Values estimated by a neural network for known or invented materials (not first-principles results):

* Sb3Sc/amorphous SiO2 interface: ML-r²SCAN (remark: a learned potential made the glass) unrelaxed W_sep 0.46 J/m²